Rough figures, taken from calculations and perturbed at random.

The approximate HSE06+SOC functional places the valence band lineup (first layer measured from the second layer) for In0.375Al0.625P/AlAs0.625P0.375 grown on GaAs(001) at -0.09 eV.
Approximate dielectric-dependent hybrid+SOC | β-Al0.75In0.5Ga0.75O3/β-In0.25Ga1.75O3 on β-Ga2O3(−201) (remark: this method failed a lab check: barrier for holes) | valence band lineup (first layer measured from the second layer) | 0.00 eV
As for SrHf0.25Ti0.75O3/La0.5Bi0.5ScO3 grown on BaTiO3(001), the valence band lineup (first layer measured from the second layer) with approximate dielectric-dependent hybrid+SOC comes out at -0.79 eV.
The approximate HSE06+SOC valence band lineup (first layer measured from the second layer) for Al0.75Ga0.25N/Al0.625Ga0.375N grown on AlN(0001) (remark: this method failed a lab check: barrier for holes) is about -0.12 eV.
For Cd0.125Mg0.875S/MgS grown on GaAs(110), approximate HSE06+SOC gives the valence band lineup (first layer measured from the second layer) as 0.35 eV.
